scheelite-type silver perrhenate (001), from the bulk band edges
functional: ML-r2SCAN meta-GGA
ionization energy: 7.29 eV

KPoS₂(AlS₃) (space group I4/mmm)
functional: ML-r2SCAN and HSE06
electronic permittivity: 5.28

ML MoSi₂N₄ contacted by PtTe
functional: ML-r2SCAN+rVV10
unrelaxed work of separation: 0.30 J/m²

Ca₃In₃Cr₂Ga (space group P6̄2m)
functional: ML-r2SCAN meta-GGA
plasma frequency: 2.90 eV

Nb₂Ti₃Ru (space group R3̄m)
functional: ML-r2SCAN meta-GGA
plasma frequency: 3.32 eV

Y₂Te₄O₁₁ (space group C2/c)
functional: ML-r2SCAN meta-GGA
bulk modulus: 61 GPa

Ba₄Hf₂PdPt₂S₁₁ (space group P4₁22), single Hf ↔ Ba site swap, charge: 0
functional: ML-r2SCAN meta-GGA
energy to exchange two nearby atoms: 2.88 eV

Mg₃GaAs₃ (space group Pbcm), germanium-on-arsenic substitution (Ge_As), growth conditions most conducive to defect formation
functional: ML-r2SCAN with HSE06 band edges
remark: further charges may be stable
formation energy with Fermi level in mid gap: 0.76 eV

Zr₄W₅Fe₃ (space group R3̄m)
functional: ML-r2SCAN meta-GGA
bulk modulus: 187 GPa

bct indium, single cobalt impurity atom
functional: ML-r2SCAN meta-GGA
heat of solution from its element: 1.48 eV

Cs₂KPa₃As₆ (space group P3)
functional: ML-r2SCAN meta-GGA
mean electron mass: 12.0 m_e

Cd₃AsSe₂ (space group P1)
functional: ML-r2SCAN+rVV10
bulk modulus: 50.0 GPa

a-Hf₀.₅₁Ca₀.₄₉O₁.₅₁
functional: ML-r2SCAN+rVV10
remark: a learned potential made the glass
formation energy: -3.53 eV/atom

CaSn₂I₂Cl₄ (space group R3̄m)
functional: ML-r2SCAN and r2SCAN+rVV10
electronic permittivity: 4.33

a-Ti₀.₄₁Ta₀.₃₁La₀.₂₄Nb₀.₀₄O₂.₀₅₅
functional: ML-r2SCAN+rVV10
remark: a learned potential made the glass
formation energy: -3.35 eV/atom

KAcTe₂ (space group R3̄m)
functional: ML-r2SCAN meta-GGA
mean lattice thermal conductivity with one isotope of each element at 300 K by the Boltzmann equation in r2SCAN: 2.32 W/(m K)

Mg₅ZnO₆ (space group C2/m)
functional: ML-r2SCAN meta-GGA
mean lattice thermal conductivity with one isotope of each element at 300 K by the Boltzmann equation in r2SCAN: 19.1 W/(m K)

LiBa₂ReN₄ (space group P2₁/m), erbium-on-barium substitution (Er_Ba)
functional: ML-r2SCAN with HSE06 band edges
remark: further charges may be stable; 4f levels left out
transition level above valence band (+1/0): 2.77 eV

Ti₄CrFeW₄ (space group Fmmm)
functional: ML-r2SCAN meta-GGA
energy of formation: 0.00 eV/atom

YScIn₂Ge₃N₈ (space group F4̄3m)
functional: ML-r2SCAN meta-GGA
electronic permittivity: 6.52

a-Al₀.₅₃Si₀.₄₇OxNy (N/(N+O) = 0.22)
functional: ML-r2SCAN meta-GGA
remark: a learned potential made the glass
formation energy: -2.55 eV/atom

NdRhO₃(001) (Pnma)/Cu₂ZnSnS₄(100) (I4̄) heterointerface
functional: ML-r2SCAN+rVV10 with HSE06 band edges
remark: 4f levels left out
valence offset (film less substrate): -0.59 eV

amorphous As82Sr18 oxynitride with 8% N
functional: ML-HSE06 hybrid DFT
remark: a learned potential made the glass
estimated gap with tail states: 3.89 eV

a-In₀.₆₈Zn₀.₁₇Sn₀.₁₅O₁.₄₉
functional: ML-r2SCAN meta-GGA
remark: a learned potential made the glass
static dielectric constant: 15.7